Estimates for ideal, clean interfaces

Compound  Method  Remark  Result
hexagonal Pt2B(0001)/hexagonal Mg(0001) stack  surrogate r²SCAN+rVV10  -  separation work 3.51 J/m^2
α-Ga(111)/zircon-type HfSiO4(100) stack  surrogate r²SCAN+rVV10  this method failed a lab check: work of separation  separation work 0.78 J/m^2
Ir(111) bonded to PtSi(011)  surrogate r²SCAN+rVV10  this method has passed no lab check, and failed one on pairs that react  ideal work of separation (W_sep) 3.58 J/m^2
AgMg(110) bonded to ZrSiO4(101)  surrogate r²SCAN+rVV10  this method failed a lab check: a work of adhesion's change between two substrates  ideal work of separation (W_sep) 1.44 J/m^2
P42/mnm MoO2(001) on R-3m KLaTe2(10-14)  surrogate r²SCAN+rVV10  this method failed a lab check: work of separation  separation work 1.43 J/m^2
cubic Xe(111)/antifluorite K2Te(111) stack  surrogate r²SCAN+rVV10  -  separation work 0.13 J/m^2
hexagonal Nb2AlC(0001)/tetragonal Ta4N5(100) stack  surrogate r²SCAN+rVV10  -  separation work 3.84 J/m^2
Sr(001) on PdCoO2(01−11) (delafossite structure)  surrogate r²SCAN+rVV10  this method has passed no lab check, and failed one on pairs that react  ideal work of separation (W_sep) 2.84 J/m^2
cubic PbS(100)/tetragonal BaHfN2(001) stack  surrogate r²SCAN+rVV10  -  separation work 0.98 J/m^2
cubic CsHgF3(100)/tetragonal LaOBr(001) stack  surrogate r²SCAN+rVV10  -  separation work 0.5 J/m^2
tetragonal NbPd3(001)/hexagonal Ti(0001) stack  surrogate r²SCAN+rVV10  -  separation work 4.98 J/m^2
tetragonal TiGa3(112)/D022 NbGa3(001) stack  surrogate r²SCAN+rVV10  -  separation work 3.14 J/m^2